Compound & Space group & Case & Theory & Remark & Result \\
\hline
Ni$_{12}$Fe$_6$Sn & R-3 & - & ML-r2SCAN & - & formation enthalpy -0.1 eV atom⁻¹ \\
Pb$_2$GeF$_8$ & P-1 & - & ML-r²SCAN+rVV10 & - & shear modulus of elasticity 20 GPa \\
dimanganese boride & I4/mcm & (112)-oriented surface & ML-r2SCAN & - & surface energy σ 2.7 J m-2 \\
cubic TiRu(110) on a perovskite YScO$_3$(100) substrate & - & - & ML-r²SCAN+rVV10 & this method failed a lab check & work per unit area to separate the interface into two free surfaces 2.3 J m-2 \\
Ca$_6$N$_3$HCl$_2$ & P-3m1 & - & ML-r2SCAN & - & effective mass of electrons 1.0 m_0 \\
palladium monosulfide & P4$_2$/mmc & - & ML-r2SCAN & - & plasma energy 0.6 eV \\
CoCl$_2$ (2L) & - & - & ML-r²SCAN+rVV10 & this method failed a lab check & energy per unit area required to separate the layers 0.21 J m-2 \\
ThZr$_6$Ni$_7$Mg$_3$PbBi$_3$ & R3 & temperature: 300 & ML-r²SCAN+rVV10 & - & isotope-pure κ$_{ph}$ at T = 300 K, averaged over directions (BTE, r2SCAN) 5 W/(m K) \\
MnCo$_2$TiO$_6$ & R3 & - & ML-r²SCAN+U & - & shear modulus of elasticity 91 GPa \\
Na$_2$Cr·5H$_2$O & Cmcm & - & ML-HSE06 & - & high-frequency dielectric constant ε$_∞$ 2.4 \\
BaCaH4 & Cmcm & (041) surface, from the bulk band edges & ML-HSE06 & - & ionization energy 4.6 eV \\
PtS$_2$O$_6$F$_2$ & P-3 & - & ML-r²SCAN+rVV10 & - & hole mass 5 m_0 \\
monolayer TiS3 on RuAl(110) & - & - & ML-r²SCAN+rVV10 with HSE06 band edges & this method failed a lab check & Schottky barrier height for electrons 0.0 eV \\
Al$_{0.35}$Ba$_{0.34}$La$_{0.23}$Si$_{0.08}$O$_{1.37}$ glass & - & - & ML-r²SCAN+rVV10 & a learned potential made the glass & Young modulus 63 GPa \\
MgZn$_3$O$_4$ & Pmn2$_1$ & aluminum substituting for zinc & ML-r²SCAN with HSE06 band edges & further charges may be stable & (0/+1) thermodynamic transition level above the valence band edge 3.2 eV \\
Hg$_4$SeS$_3$ & R3m & - & ML-HSE06 & - & predicted band gap E$_g$ 0.0 eV \\